Neural-network predictions for known or invented materials (not first-principles results).

| formula | space group | theory | remark | result |
|---|---|---|---|---|
| Ta4Zn3Fe | Pmmm | ML-DFT (r2SCAN) | - | interband ε2 (1.25 eV) 33.2 |
| Li3NbTe4 | P-43m | ML-r2SCAN+rVV10 | - | net magnetic moment 0.000 μB per atom |
| RbTeAsWO9 | P2 | ML-r2SCAN + SOC | - | valence spin splitting 1.65 meV |
| K2Li2FeO4 | P-1 | ML-r2SCAN+U | - | predicted least direct gap 1.26 eV |
| C2Cr3Pt | P63/mmc | ML-DFT (r2SCAN) | - | absorption of a small sphere in water (700 to 1350 nm) 3.97 μm²/μm³ |
| K2O7Te3 | P-1 | ML-DFT (r2SCAN) | - | gap slope with pressure -35 meV/GPa |
| Fe0.64Si0.25B0.11 amorphous alloy | - | ML-DFT (r2SCAN) | a learned potential made the glass | mean bond length 2.495 Å |
| I4/mmm In(001) on P-6m2 LiPd(10-11) | - | ML-r2SCAN+rVV10 | - | contact potential 0.34 eV |
| Mg5Ag4Al | P4/mmm | ML-DFT (r2SCAN) | - | interband ε2 (1.25 eV) 29.1 |
| Ga3Ge5Zn2 | P-1 | ML-DFT (r2SCAN) | - | states at the Fermi level 0.158 per eV per atom |
| As10Ba7Cu2La2Zn2 | P3 | ML-DFT (r2SCAN) | - | Poisson ratio 0.271 |
| La8As3PSe4 | R-3m | ML-DFT (r2SCAN) | - | permittivity at 633 nm (ε1) 5.5 |
| Gd12Zr12Co2Pt8Rh3 | P21 | ML-DFT (r2SCAN) | - | width of hyperbolic range 0.000 eV |
| MgN2Th | R-3m | ML-r2SCAN+rVV10 | - | density 8.05 g/cm³ |
| CsF6Li2Rb3 | C2/m | ML-r2SCAN shifted to the HSE06 gap | - | direct absorption at 589 nm 0.0 per μm |
| BeMg2Te3 | Cmc21 | ML-r2SCAN+rVV10 | - | elastic constant (C44) 16.1 GPa |